Estimates, from a fitted model

# ML-estimated energy gap [eV]; ML-estimated enthalpy of formation ΔH_f [eV atom⁻¹]
Ba₁₆Sr₃SnO₂₁ 3.8 -2.84
CaIn₀.₉₄Ga₀.₀₆SbO₅ 3.9 -2.26
Ag2CuPSe3.8S0.2 1.5 -0.20
CsI₀.₉₉Hg₀.₀₁ 5.8 -1.80
Ba₀.₂₇Ge₀.₇₃Se 1.6 -0.81
Y3AlS6 3.1 -2.13
LiCaO₂ (#166) 4.4 -2.48
Cu₀.₄Ag₀.₆Zn₂InS₄ 2.0 -0.77
LaSe₀.₅₁S₁.₄₉ 1.9 -2.08
Ba2B5.88La0.12H4O13 6.2 -2.49
CuTiO₃ 2.5 -2.30
Fe0.75Ga0.25Te2 0.24 -0.24
AgP₅S₈ 2.1 -0.23
Cs₀.₈₅Rb₀.₁₅HoZnSe₃ 2.5 -1.61
InSAgO 1.8 -0.89
Na₂FeGe₂Se₆ 1.7 -0.64
FeAg₂SnSe₄ (#82) 1.0 -0.31
CaSc₂SeS₃ 2.3 -2.19
Pb₂Sc₁.₀₆Nb₀.₉₄O₆ 3.2 -2.51
Cs₃Sb₁.₉Au₀.₁Cl₉ 2.6 -1.58
Cu₀.₄₆Al₁.₅₄Se₁.₉ 2.2 -0.85
TiZnMoO₆ (#14) 2.9 -2.36
In₀.₇₃Sn₀.₂₇Bi₂Te₄ (#166) 0.29 -0.27
MgPt₃W₄N₈ 0.79 -0.37